All values below are estimates from a machine-learned model of what the named method would give, not calculations or measurements. Some random noise has been added.

With the ML-predicted r2SCAN+rVV10 functional, the interfacial work of separation (both surfaces relaxed, impurity retained by the one that binds it more strongly) for an interface holding 1.2e15 F atoms per square centimetre between Ni(111) and VN(110) (rock salt structure) (remark: this method has passed no lab check, and failed one on pairs that react) works out to about 0.3 J/m2.
In this work, the work of separation for a film of AgMg(110) on ZnTiO3(0001) (ilmenite structure) with a sheet density of 6.8e14 F atoms per cm² at the interface (remark: not checked against measurements) at the ML-predicted r2SCAN level is 1.1 J/m2.
In this work, the best-site segregation energy for one Sb atom in place of a host Si atom at the interface between Al and Si(110) (remark: an idealized interface) at the ML-predicted r2SCAN level is -1.1 eV.
Estimated neutral-pair binding energy for the nearest-neighbour pair of a vacant O site and one B atom in place of a host Al atom in α-Al2O3 (ML-predicted HSE06): about 0.54 eV.
With ML-predicted HSE06, the total binding energy for a vacant site bordered by two Sn and two Be in substitutional positions in Ge (remark: all defects neutral) is 2.7 eV.
At the ML-predicted HSE06 level, the interstitial-to-cluster binding energy for F at an interstitial site trapped by a vacancy whose nearest neighbours include one Se in Si (Fd-3m) (remark: all defects neutral) is 3.1 eV.
For the stepwise interstitial binding energy for the N2V complex in germanium with interstitial F attached (remark: all defects neutral), the ML-predicted HSE06 value is 2.3 eV.
For a system consisting of the first-neighbour pair formed by As occupying one O site and an extra Mo atom between lattice sites in wurtzite BeO, the ML-predicted HSE06 binding energy (cost of moving the two defects far apart, all species neutral) is 6.28 eV.
Applied to the P_O substitutional defect with P substituting for O as its nearest neighbour in wurtzite BeO, ML-predicted HSE06 gives the binding energy (drop in energy from two distant neutral defects to one neutral pair) as 3.2 eV.
The ML-predicted HSE06 functional places the neutral-state binding energy for the nearest-neighbour pair of Mo at an interstitial site and an empty Te lattice site in CdTe at 0.4 eV.
Density functional theory with ML-predicted HSE06 puts the neutral-pair binding energy for GaSb with H substituting for Sb sitting right next to Zr at a site normally held by Ga at 2.03 eV.
